A N substitutional on O (NO) in high-temperature monoclinic BiPO4 was studied in ML-hybrid DFT (HSE06) (remark: further charges may be stable), where its (+/0) charge transition level above the VBM equals 0.68 eV.

Within ML-r2SCAN with HSE06 band edges, a F substitutional on O (FO) in Li4SiO4 [P-1, #2] (remark: further charges may be stable) is found to have a (+/0) charge transition level above the VBM of 5.45 eV.

Within ML-hybrid DFT (HSE06), a Mn substitutional on Cu (MnCu) in Cu3Ga3Te4Se2 [C2, #5] (remark: further charges may be stable) is found to have a (+/0) charge transition level above the VBM of 1.23 eV.

Sn on Bi's site in Bi4Ge3O12 [I-43d] was studied in ML-hybrid DFT (HSE06) (remark: further charges may be stable), where its (+/0) charge transition level above the VBM equals 2.20 eV.

Within ML-r2SCAN with HSE06 band edges, a Ca substitutional on Na (CaNa) in Na2ZnGeO4 [C2/m, #12] (remark: further charges may be stable) is found to have a (+/0) charge transition level above the VBM of 4.12 eV.

An O-site vacancy (VO) in AlPaO4 [C2/c, #15] was studied in ML-DD-RSH-CAM (remark: further charges may be stable), where its (+/0) charge transition level above the VBM equals 4.90 eV.

Cl on O's site in Lu2O3 [R-3c] was studied in ML-r2SCAN with HSE06 band edges (remark: further charges may be stable), where its (+/0) charge transition level above the VBM equals 5.26 eV.

Within ML-r2SCAN with HSE06 band edges, the H interstitial (H_i) in LiMg2MnN4 [Pmn21, #31] (remark: further charges may be stable) is found to have a (+/0) charge transition level above the VBM of 1.64 eV.

Within ML-hybrid DFT (HSE06), a N-site vacancy (VN) in YMo2N5 [Pnma, #62] (remark: further charges may be stable) is found to have a (+/0) charge transition level above the VBM of 1.78 eV.

A Br substitutional on O (BrO) in M-LiTa3O8 was studied in ML-r2SCAN with HSE06 band edges (remark: further charges may be stable), where its (+/0) charge transition level above the VBM equals 4.53 eV.

Within ML-r2SCAN with HSE06 band edges, a N substitutional on O (NO) in La2Ta3O8S2 [Pnnm, #58] (remark: further charges may be stable) is found to have a (+/0) charge transition level above the VBM of 0.13 eV.

A Li substitutional on Sr (LiSr) in SrLaAlGeO6 [F-43m, #216] was studied in ML-r2SCAN with HSE06 band edges (remark: further charges may be stable), where its (+/0) charge transition level above the VBM equals 0.37 eV.

Within ML-r2SCAN+rVV10 with HSE06 band edges, a Sr substitutional on Ag (SrAg) in BaAgTeF [P4/nmm, #129] (remark: further charges may be stable) is found to have a (+/0) charge transition level above the VBM of 2.19 eV.

A P substitutional on Cr (PCr) in CuCrTiO4 [P31m, #157] was studied in ML-r2SCAN+rVV10 with HSE06 band edges (remark: further charges may be stable), where its (+/0) charge transition level above the VBM equals 1.79 eV.

A P-site vacancy (VP) in Ca3Al3In2P7 [Pnma, #62] was studied in ML-DD-RSH-CAM (remark: further charges may be stable), where its (+/0) charge transition level above the VBM equals 1.18 eV.

Within ML-r2SCAN+rVV10 with HSE06 band edges, a La substitutional on Cd (LaCd) in CdGaAsSe [R3m, #160] (remark: further charges may be stable) is found to have a (+/0) charge transition level above the VBM of 1.10 eV.

Within ML-DD-RSH-CAM, interstitial H in Pb2Zn(BO3)2 [C2/m] (remark: further charges may be stable) is found to have a (+/0) charge transition level above the VBM of 3.77 eV.

O vacancy in TlCd(ClO2)3 [R3] was studied in ML-DD-RSH-CAM (remark: further charges may be stable), where its (+/0) charge transition level above the VBM equals 2.77 eV.

Within ML-r2SCAN with HSE06 band edges, an O-site vacancy (VO) in SrNb2O6 [P-31m, #162] (remark: further charges may be stable) is found to have a (+/0) charge transition level above the VBM of 3.93 eV.

Within ML-hybrid DFT (HSE06), a F substitutional on O (FO) in C8H12Br2O4 [P21/c, #14] (remark: further charges may be stable) is found to have a (+/0) charge transition level above the VBM of 2.36 eV.

An Ag-on-Ta antisite defect (AgTa) in Na2AgTaS4 [Fddd, #70] was studied in ML-r2SCAN+rVV10 with HSE06 band edges (remark: further charges may be stable), where its (+/0) charge transition level above the VBM equals 0.51 eV.

A Zn-on-Cu antisite defect (ZnCu) in Cu2ZnGeSe4 [P-1, #2] was studied in ML-hybrid DFT (HSE06) (remark: further charges may be stable), where its (+/0) charge transition level above the VBM equals 0.94 eV.

Within ML-r2SCAN with HSE06 band edges, an O-site vacancy (VO) in PoTe3O12 [R-3, #148] (remark: further charges may be stable) is found to have a (+/0) charge transition level above the VBM of 2.08 eV.

Within ML-hybrid DFT (HSE06), a W substitutional on Ta (WTa) in SrTa2O6 [P21/c, #14] (remark: further charges may be stable) is found to have a (+/0) charge transition level above the VBM of 3.79 eV.